Estimated by a model fitted to DFT

compound	case	functional	remark	acceptor level (0/−) above E_v [eV]
Si	lithium–carbon defect pair (Li_i–C_i)	surrogate HSE06 hybrid DFT	shallow levels aren't counted	1.05